# Properties predicted by machine learning for real and hypothetical materials

compound  symmetry  method  hole density-of-states effective mass [m₀]
EuAs5O14  P2_1/c, monoclinic  ML-r²SCAN  9
AuN4H12I4  C2/m, monoclinic  ML-r²SCAN+rVV10  3.4
Ba4GeB2I2O8  P-3m1  ML-r²SCAN  3.8
RbNaSnF6  P312  ML-r²SCAN  41